Surrogate-model predictions

Q: What does estimated r²SCAN+rVV10 give for P42/mnm IrO2(100) on Fm-3m ZrN(100)?
A: The interfacial work of separation is 3.86 J m-2.